Estimated by a model fitted to DFT

the cubic Fe3O4(100)/orthorhombic Ba2In2O5(100) interface was studied in ML-estimated r2SCAN+rVV10 (remark: this method failed a lab check: work of separation), where its work of separation equals 2.4 J/m^2. the cubic ScSe(100)/rhombohedral HgIn(01-12) interface was studied in ML-estimated r2SCAN+rVV10, where its work of separation equals 1 J/m^2. I4/mmm Pt2Si(112) on P21/c LaVO4(010) was studied in ML-estimated r2SCAN+rVV10 (remark: this method failed a lab check: work of separation), where its work of separation equals 0.8 J/m^2. the Ga(010)–Zr-ended Zr2SnC(0001) interface was studied in ML-estimated r2SCAN+rVV10 (remark: this method has passed no lab check, and failed one on pairs that react), where its work of separation equals 3.6 J/m^2. the monoclinic LuTaO4(11-1)/tetragonal BAsO4(100) interface was studied in ML-estimated r2SCAN+rVV10, where its work of separation equals 0.5 J/m^2. the cubic Cu(100)/rhombohedral MgAl2Se4(0001) interface was studied in ML-estimated r2SCAN+rVV10 (remark: this method failed a lab check: work of separation), where its work of separation equals 0.6 J/m^2. Within ML-estimated r2SCAN+rVV10, the cubic Nb3Ge(100)/monoclinic TaSb2(001) interface is found to have a work of separation of 3.6 J/m^2. Within ML-estimated r2SCAN+rVV10, the rhombohedral AlF3(11-20)/cubic RbBr(110) interface is found to have a work of separation of 0.4 J/m^2. Within ML-estimated r2SCAN+rVV10, the cubic La2Zr2O7(110)/cubic DyNiSb(110) interface is found to have a work of separation of 1 J/m^2. Within ML-estimated r2SCAN+rVV10, the cubic Th(111)/rhombohedral RbErS2(10-11) interface (remark: this method failed a lab check: work of separation) is found to have a work of separation of 1 J/m^2. the cubic ZrRu(100)/cubic Al(110) interface was studied in ML-estimated r2SCAN+rVV10, where its work of separation equals 4.7 J/m^2. the hexagonal Y5Si3(10-10)/cubic LaP(100) interface was studied in ML-estimated r2SCAN+rVV10 (remark: this method failed a lab check: work of separation), where its work of separation equals 1.7 J/m^2. Within ML-estimated r2SCAN+rVV10, the AgMg(110)–ThO2(111) interface (remark: this method failed a lab check: a work of adhesion's change between two substrates) is found to have a work of separation of 0.8 J/m^2. the Pt3Sn(111)–zinc blende-type BN(110) interface was studied in ML-estimated r2SCAN+rVV10 (remark: this method failed its lab check), where its work of separation equals 1 J/m^2. the monoclinic Cu2SiS3(010)/rhombohedral NaInSe2(10-11) interface was studied in ML-estimated r2SCAN+rVV10, where its work of separation equals 0.3 J/m^2. the orthorhombic PtGe2(010)/triclinic Nb2Se9(001) interface was studied in ML-estimated r2SCAN+rVV10 (remark: this method failed a lab check: work of separation), where its work of separation equals 0.7 J/m^2. Within ML-estimated r2SCAN+rVV10, the trigonal BaMg2Sb2(10-11)/orthorhombic SrSi6N8(100) interface is found to have a work of separation of 1 J/m^2. Pnnm RuP2(010) on P-3m1 Ba3MgNb2O9(0001) was studied in ML-estimated r2SCAN+rVV10, where its work of separation equals 0.6 J/m^2. Within ML-estimated r2SCAN+rVV10, the orthorhombic FeSe2(010)/cubic RbCl(100) interface is found to have a work of separation of 0.2 J/m^2. the cubic HfC(100)/orthorhombic MgSiN2(100) interface was studied in ML-estimated r2SCAN+rVV10 (remark: this method failed a lab check: work of separation), where its work of separation equals 1.6 J/m^2. Within ML-estimated r2SCAN+rVV10, the Cd(0001)–YAlO3(010) interface (remark: this method failed a lab check: a work of adhesion's change between two substrates) is found to have a work of separation of 1.2 J/m^2. Within ML-estimated r2SCAN+rVV10, the cubic BaO(100)/cubic ZnGa2O4(100) interface is found to have a work of separation of 1.1 J/m^2.